Estimated by a model fitted to DFT

With estimated r2SCAN+rVV10, we obtain for an IrO2(101) [P4_2/mnm]/CdSnP2(110) [I-42d] junction (remark: this method failed a lab check: work of separation) a work of separation of 1.76 J/m2.
With estimated r2SCAN+rVV10, we obtain for V(110) on Mg-ended KMgF3(001) (cubic perovskite structure) (remark: this method failed a lab check: a work of adhesion's change between two substrates) a work of separation of 0.62 J/m2.
Calculations on an IrO2(110) [P4_2/mnm]/Ti2AlC(0001) [P6_3/mmc] junction with estimated r2SCAN+rVV10 yield a work of separation of 5.87 J/m2.
Calculations on a HfB2(10-11) [P6/mmm]/AgScO2(01-12) [R-3m] junction with estimated r2SCAN+rVV10 (remark: this method failed a lab check: work of separation) yield a work of separation of 2.1 J/m2.
With estimated r2SCAN+rVV10, we obtain for a ThIr5(10-10) [P6/mmm]/RuAl(100) [Pm-3m] junction a work of separation of 4.88 J/m2.
Calculations on an Ir(110) [Fm-3m]/Ta3B2(110) [P4/mbm] junction with estimated r2SCAN+rVV10 yield a work of separation of 6.01 J/m2.
With estimated r2SCAN+rVV10, we obtain for Pm-3m HfRu(100) on Ibam Ti6Ge5(010) a work of separation of 4.55 J/m2.
With estimated r2SCAN+rVV10, we obtain for a TiRe(100) [Pm-3m]/Ca3PN(100) [Pm-3m] junction (remark: this method failed a lab check: work of separation) a work of separation of 2.39 J/m2.
With estimated r2SCAN+rVV10, we obtain for a Fe2B(211) [I4/mcm]/TbAs(100) [Fm-3m] junction a work of separation of 2.08 J/m2.
Calculations on a Hf2Ge(211) [I4/mcm]/Ho(0001) [P6_3/mmc] junction with estimated r2SCAN+rVV10 yield a work of separation of 2.82 J/m2.
Calculations on a HfO2(100) [Pca2_1]/LiZnN(100) [F-43m] junction with estimated r2SCAN+rVV10 yield a work of separation of 1 J/m2.
Calculations on a BaI2(001) [Pnma]/InF3(0001) [R-3c] junction with estimated r2SCAN+rVV10 yield a work of separation of 0.62 J/m2.